ML-r²SCAN predicts that amorphous Zr66Ba20Al14 oxide (remark: a learned potential made the glass) has a static dielectric constant of 19.
ML-r²SCAN predicts that amorphous P73Y27 oxide (remark: a learned potential made the glass) has a static dielectric constant of 6.8.
ML-r²SCAN predicts that melt-quenched amorphous B24.9Si9.7Ca4.3O61.1 (remark: a learned potential made the glass) has a static dielectric constant of 4.7.
ML-r²SCAN predicts that amorphous La38Zr25Al19Hf18 oxynitride with 5% N (remark: a learned potential made the glass) has a static dielectric constant of 21.
ML-r²SCAN predicts that melt-quenched amorphous Si–Ti–O–N (35.6 at.% Si, 3.1 at.% Ti, 29.4 at.% O and 31.9 at.% N) (remark: a learned potential made the glass) has a static dielectric constant of 7.3.
ML-r²SCAN gives amorphous Sn48In35Mg17 oxide (remark: a learned potential made the glass) a static dielectric constant of 15.
ML-r²SCAN predicts that melt-quenched amorphous Si–Sr–B–O–N (28 at.% Si, 8.1 at.% Sr, 4.5 at.% B, 36.2 at.% O and 23.1 at.% N) (remark: a learned potential made the glass) has a static dielectric constant of 8.
ML-r²SCAN gives melt-quenched amorphous Ti19.2Bi17O63.8 (remark: a learned potential made the glass) a static dielectric constant of 31.
ML-r²SCAN predicts that amorphous B66Ti24Si10 oxide (remark: a learned potential made the glass) has a static dielectric constant of 6.2.
ML-r²SCAN gives amorphous In66Si18Mg16 oxide (remark: a learned potential made the glass) a static dielectric constant of 13.
ML-r²SCAN predicts that melt-quenched amorphous InSbTe (atomic ratio In:Sb:Te = 15:27:58) (remark: a learned potential made the glass) has a static dielectric constant of 37.
ML-r²SCAN gives melt-quenched amorphous Sn24.9Ga5.3Zn2.8Al2.5O64.4 (remark: a learned potential made the glass) a static dielectric constant of 14.